At the ML-DFT-r2SCAN level, ErSbO4 in P-1 (remark: without LO-TO splitting) shows a maximum zone-center phonon frequency (no LO-TO splitting) of 776 cm-1. At the ML-DFT-r2SCAN level, crystalline RuW on amorphous ZrO2 (remark: a learned potential made the glass; this method failed a lab check) shows an effective work function of the metal on the dielectric of 4.14 eV. At the ML-r2SCAN+rVV10 with HSE06 band edges level, cubic ScAuSn(110) on pyroxene-type BiGaO3(100) shows an Ev(ScAuSn) - Ev(BiGaO3) of 2.58 eV. According to ML-r2SCAN+rVV10 with HSE06 band edges, single-layer ZrNCl contacted by NiSi2(110) (remark: this method failed a lab check) has a Schottky barrier to the conduction band of 0.27 eV. At the ML-DFT-r2SCAN level, Ni3Sr in contact with a-ZrO2 (remark: a learned potential made the glass; this method failed a lab check) shows an effective work function of the metal on the dielectric of 3.60 eV. At the ML-DFT-r2SCAN level, a neutral oxygen vacancy defect (Vac_{O}) in cadmium sulphate in Cmcm, orthorhombic (O-rich) shows a formation energy E_f of 2.71 eV. According to ML-r2SCAN+D3, Si–As–Te glass (9 at.% Si, 45 at.% As and 46 at.% Te) (remark: a learned potential made the glass) has an estimated band gap (tail states excluded) of 1.13 eV. According to ML-r2SCAN+rVV10, Ge–As–Se glass (36 at.% Ge, 21 at.% As and 43 at.% Se) (remark: a learned potential made the glass) has a per-atom formation energy of -0.08 eV per atom. At the ML-DFT-r2SCAN level, Pt/Si site exchange in platinum silicide (Pt3Si4) in Pnma, orthorhombic (charge: 0) shows a close anti-site pair energy of 1.66 eV. According to ML-DFT-r2SCAN, the (103) surface of intermetallic Sc2Au5Al in P4/mmm, tetragonal has a WF of 4.23 eV. According to ML-DFT-r2SCAN, CuCrCo in P4/nmm has a bulk elastic modulus of 147 GPa. At the ML-HSE06+SOC level, the InGaAs (87.5% In)/InAlSb (68.75% In) heterojunction on GaSb(110) (remark: this method failed a lab check) shows an Ec(In0.6875Al0.3125Sb) - Ec(In0.875Ga0.125As) of 1.16 eV. At the ML-DD-RSH-CAM with spin-orbit coupling level, ScInSeS in R3m, rhombohedral shows an estimated bandgap of 0.84 eV. According to ML-DFT-r2SCAN, calcium pyroborate in P2_1/c, monoclinic (temperature: 300) has a r2SCAN-BTE orientationally averaged lattice thermal conductivity at room temperature in the isotopically pure limit of 3.9 W/m-K. According to ML-DFT-r2SCAN, the (041) surface of cesium scandium zinc telluride (CsScZnTe3) in Cmcm, orthorhombic has a surface formation energy of 0.28 J m-2. According to ML-r2SCAN, quasi-harmonic to first order, thulium yttrium carbide (TmYC2) in Amm2, orthorhombic has a mean linear thermal expansion coefficient at room temperature from r2SCAN of 7.7 ppm/°C.